## GaAl$_3$AsN$_3$ [Pmn2$_1$, No. 31], gallium-site iron
ML-r2SCAN with HSE06 band edges results
remark: further charges may be stable
transition level ε(+1/0) measured from the VBM: 0.3 eV

## Zn$_7$Ge$_{10}$ [Fdd2, No. 43], germanium-site nitrogen
ML-HSE06 results
remark: further charges may be stable
transition level ε(+1/0) measured from the VBM: 0.7 eV

## Zn$_3$V$_4$Ca$_3$O$_{16}$ [P$\bar{1}$, No. 2], oxygen-site nitrogen
ML-r2SCAN with HSE06 band edges results
remark: further charges may be stable
transition level ε(+1/0) measured from the VBM: 1.4 eV

## SnZnCuAgS$_4$ [I$\bar{4}$, No. 82], missing tin atom
ML-r2SCAN+rVV10 with HSE06 band edges results
remark: further charges may be stable
transition level ε(+1/0) measured from the VBM: 0.6 eV

## BaGe$_2$O$_4$ [P$\bar{1}$, No. 2], missing oxygen atom
ML-DD-RSH-CAM results
remark: further charges may be stable
transition level ε(+1/0) measured from the VBM: 2.5 eV

## SnAu$_3$P$_7$ [P2$_1$/m, No. 11], phosphorus-site sulfur
ML-r2SCAN with HSE06 band edges results
remark: further charges may be stable
transition level ε(+1/0) measured from the VBM: 0.4 eV

## GaInAg$_2$Te$_4$ [I$\bar{4}$, No. 82], indium-site manganese
ML-r2SCAN+rVV10 with HSE06 band edges results
remark: further charges may be stable
transition level ε(+1/0) measured from the VBM: 0.0 eV

## CaGeN$_2$ [Pna2$_1$, No. 33], antisite nitrogen on the germanium sublattice
ML-r2SCAN with HSE06 band edges results
remark: further charges may be stable
transition level ε(+1/0) measured from the VBM: 1.7 eV

## ScGaN2 [I-42d], Ga vacancy
ML-HSE06 results
remark: further charges may be stable
transition level ε(+1/0) measured from the VBM: 1.5 eV

## Mg$_9$Zn$_2$SiMoN$_{10}$ [P2$_1$/c, No. 14], zinc-site aluminum
ML-HSE06 results
remark: further charges may be stable
transition level ε(+1/0) measured from the VBM: 1.4 eV

## Pb3BiAuS5 [Cm], interstitial Au
ML-HSE06 results
remark: further charges may be stable
transition level ε(+1/0) measured from the VBM: 1.2 eV

## UCd$_3$O$_6$ [P2$_1$/c, No. 14], oxygen self-interstitial
ML-DD-RSH-CAM results
remark: further charges may be stable
transition level ε(+1/0) measured from the VBM: 1.7 eV

## dibismuth trimolybdenum dodecaoxide [P2$_1$/c, No. 14], oxygen-site chlorine
ML-r2SCAN with HSE06 band edges results
remark: further charges may be stable
transition level ε(+1/0) measured from the VBM: 2.8 eV

## dimagnesium titanate [P4$_1$22, No. 91], oxygen-site fluorine
ML-r2SCAN with HSE06 band edges results
remark: further charges may be stable
transition level ε(+1/0) measured from the VBM: 4.1 eV

## Ga$_2$BaSi$_2$O$_8$ [P2$_1$/c, No. 14], oxygen self-interstitial
ML-HSE06 results
remark: further charges may be stable
transition level ε(+1/0) measured from the VBM: 1.3 eV

## Ag2InGaO4 [P-3m1], As on Ga's site
ML-HSE06 results
remark: further charges may be stable
transition level ε(+1/0) measured from the VBM: 1.5 eV

## Na$_4$TeO$_5$ [P$\bar{1}$, No. 2], missing oxygen atom
ML-DD-RSH-CAM results
remark: further charges may be stable
transition level ε(+1/0) measured from the VBM: 3.9 eV

## SrCa2Te3 [P-3m1], I on Te's site
ML-HSE06 results
remark: further charges may be stable
transition level ε(+1/0) measured from the VBM: 2.3 eV

## InBeAgSe$_3$ [Cm, No. 8], antisite beryllium on the silver sublattice
ML-HSE06 results
remark: further charges may be stable
transition level ε(+1/0) measured from the VBM: 1.4 eV

## ordered Mg$_{0.25}$Cd$_{0.75}$O [P$\bar{4}$3m, No. 215], cadmium-site thulium
ML-r2SCAN with HSE06 band edges results
remark: further charges may be stable; 4f levels left out
transition level ε(+1/0) measured from the VBM: 1.8 eV

## Ga$_2$InN$_3$ [Cmc2$_1$, No. 36], gallium-site silicon
ML-HSE06 results
remark: further charges may be stable
transition level ε(+1/0) measured from the VBM: 2.1 eV

## V$_3$Be$_4$SbO$_{14}$ [P$\bar{1}$, No. 2], antisite vanadium on the beryllium sublattice
ML-r2SCAN with HSE06 band edges results
remark: further charges may be stable
transition level ε(+1/0) measured from the VBM: 3.3 eV

## CuMn2InS4 [Pmn21], In on Cu's site
ML-HSE06 results
remark: further charges may be stable
transition level ε(+1/0) measured from the VBM: 1.6 eV

## Be3Hf2O7 [Pbca], O vacancy
ML-DD-RSH-CAM results
remark: further charges may be stable
transition level ε(+1/0) measured from the VBM: 5.3 eV